Predictions of a model fitted to DFT for materials that may not exist

With ML-DFT (r2SCAN), we obtain for orthorhombic AgMg2AlS4 in Pmn2_1, #31 an electronic contribution to the dielectric constant from r2SCAN of 4.4.
With ML-DFT (r2SCAN), we obtain for triclinic Li3SnB5O10 in P-1, #2 an electron band mass of 2.2 mₑ.